# Properties predicted by machine learning for real and hypothetical materials (not calculations)

amorphous ZnSrOx (Zn:Sr = 84:16) was studied in ML-r²SCAN (remark: a learned potential made the glass), where its low-frequency dielectric constant equals 12.

Ta2OCl8 [No. 13] was studied in ML-r²SCAN+rVV10, where its mh* equals 7 m0.

Within ML-r²SCANh, Eu2MoO6 (europium molybdenum oxide) [No. 150] is found to have a ΔHf of -2.8 eV atom⁻¹.

amorphous Se0.67Hf0.33 was studied in ML-r²SCAN with HSE06's shift (remark: a learned potential made the glass; this method failed a lab check), where its predicted Tauc gap energy ET equals 2.3 eV.

Within ML-r²SCAN+rVV10, amorphous Zr0.51Si0.43Hf0.06Ox (remark: a learned potential made the glass) is found to have a density of 4.3 g/cm³.

C6H3Li2N3O7 [No. 4] was studied in ML-r²SCAN+rVV10, where its effective mass of electrons equals 10 m0.

Within ML-r²SCAN+rVV10, Na19Sm13Sn8O40 (sodium samarium tin oxide) [No. 1] is found to have a ΔHf of -2.6 eV atom⁻¹.

a Pt (100) contact to 1L-phosphorene was studied in ML-r²SCAN+rVV10, where its unrelaxed W_sep equals 3.6 J m-2.

The (10-11) surface of Ti7Sn4 intermetallic [No. 166] was studied in ML-r²SCAN, where its γ_surf equals 1.4 J m-2.

Zr6NiIrSe16 (zirconium nickel iridium selenide) [No. 229] was studied in ML-r²SCAN+rVV10, where its predicted E_gap equals 0.0 eV.

Within ML-HSE06+SOC, the junction between Ge0.9375Si0.0625 and ZnS0.6875Se0.125Te0.1875 on Si(001) (remark: this method failed a lab check) is found to have a band offset VBM(Si0.0625Ge0.9375) − VBM(ZnS0.6875Se0.125Te0.1875) of 1.5 eV.

LaPd4As3 (lanthanum palladium arsenide) [No. 123] was studied in ML-r²SCAN, where its modulus of elasticity in shear equals 32 GPa.